Estimates for ideal, clean interfaces

Pm-3m TmTl(111) on Fm-3m KF(100) was studied in ML-r2SCAN+rVV10 (remark: this method failed a lab check: work of separation), where its ideal work of separation equals 0.58 J m-2. Within ML-r2SCAN+rVV10, the TiW(100) [bcc (100)]/Ca₂AsI(101̄4) interface (remark: this method failed a lab check: work of separation) is found to have an ideal work of separation of 1.27 J m-2. the Ni₃Se₂(101̄1)/hexagonal MoTe₂(0001) interface was studied in ML-r2SCAN+rVV10 (remark: this method failed a lab check: work of separation), where its ideal work of separation equals 0.45 J m-2. P63/mmc C(0001) on Pnma IrSi(101) was studied in ML-r2SCAN+rVV10, where its ideal work of separation equals 0.36 J m-2.